ML-r2SCAN+U+rVV10 gives the cesium titanium bromide Cs3TiBr6 in C2/c, No. 15 a density of 4.11 g/cm³.